ML-DFT (r2SCAN) gives Sr6YN5 (space group P6_3/mcm, #193) a mean linear thermal expansion at 300 K of 12.3 ppm/K.

ML-DFT (r2SCAN) predicts that Zr3AlN (space group Cmcm) has a mean linear thermal expansion at 300 K of 6.8 ppm/K.

ML-r²SCAN, quasi-harmonic to first order gives CaGa2O4 (calcium gallate) (space group Pnma, #62) a mean linear thermal expansion at 300 K by r2SCAN of 9.4 10⁻⁶/K.

ML-r²SCAN, quasi-harmonic to first order predicts that Li3Ga4Sb2P3 (space group P-4m2) has a mean linear thermal expansion at 300 K by r2SCAN of 11.5 10⁻⁶/K.